- tungsten [Pm3̄n, cubic], dilute-limit Fe incorporation: ML-DFT-r2SCAN heat of solution from its element 0.68 eV